ML-r2SCAN+U gives MnMoPoO6 (Cc) a saturation magnetization of 0.04 T.
ML-r2SCAN predicts that SiBr (Fm-3m) has a cohesive energy (E_coh) of 3.2 eV per atom.
ML-r2SCAN predicts that Ca3Al3V2Zn2Rh (P-4m2) has a lowest volume plasmon energy Ep of 13 eV.
ML-r2SCAN predicts that cubic Ba2CeZrO6 (Fm-3m) has a maximum phonon gap of 119 1/cm.
ML-r2SCAN gives trigonal Cr4Co2Si3Ir2Pt (P-3m1) a phonon cut-off frequency ν_max of 398 1/cm.
ML-r2SCAN gives Hf2Rh5Sb (Pbam) a reflectance at 550 nm of 54 %.
ML-r2SCAN+rVV10 gives Mn3Cr9S16 (R3m) (at 300 K) a lattice thermal conductivity κL for 100 nm grains of 6 W/mK.
ML-r2SCAN gives tetragonal La7ZnP2 (P4/mbm) a cohesive energy (E_coh) of 4.3 eV per atom.